# Output of a DFT surrogate for possibly hypothetical materials (not simulated directly)

Formula  Symmetry  Functional  Static ε_r
monoclinic Nb₄VNiO₈  Cm, monoclinic  ML-DFT-r2SCAN  18
triclinic PdPo₇O₁₆  P1̄, triclinic  ML-PBE0  48